Estimated by a model fitted to DFT

crystal; system; method; remark; result
zinc-blende GaAs; interstitial nickel beside boron substituting for gallium; ML-estimated HSE06; shallow levels aren't counted; E_C − ε(+1/0) 1.15 eV
rhombohedral LaAlO3; C in place of one La atom next to an extra, interstitial Cu atom; estimated HSE06; shallow levels aren't counted; depth of the -3/-4 level below the CBM 0.53 eV